Estimates for ideal, clean interfaces

ML-predicted r²SCAN+rVV10 gives NbIr(101) [P4/mmm] on CsCuO(110) [Cmcm] (remark: this method failed a lab check: work of separation) an interface separation energy of 0.66 J/m^2.
ML-predicted r²SCAN+rVV10 gives Rh(111) [Fm-3m] on SrSb2O6(10-12) [P-31m] (remark: this method failed a lab check: work of separation) an interface separation energy of 1.48 J/m^2.
ML-predicted r²SCAN+rVV10 gives Bi4Te3(10-14) [R-3m] on BaMg2As2(0001) [P-3m1] an interface separation energy of 0.67 J/m^2.
ML-predicted r²SCAN+rVV10 gives CoAsS(100) [Pca21] on TiO2(112) [I41/amd] an interface separation energy of 1.46 J/m^2.
ML-predicted r²SCAN+rVV10 predicts that Pm-3m Pd3Sn(100) on Pbca ZnAs(010) (remark: this method failed a lab check: work of separation) has an interface separation energy of 2.46 J/m^2.
ML-predicted r²SCAN+rVV10 gives Cmcm BaPd(010) on P4/mmm MnGa(001) an interface separation energy of 1.55 J/m^2.
ML-predicted r²SCAN+rVV10 gives ThTe(100) [Pm-3m] on BeTe(110) [F-43m] (remark: this method failed a lab check: work of separation) an interface separation energy of 2.09 J/m^2.
ML-predicted r²SCAN+rVV10 gives HoTl(110) [Pm-3m] on ZnGeP2(100) [I-42d] (remark: this method failed a lab check: work of separation) an interface separation energy of 2.08 J/m^2.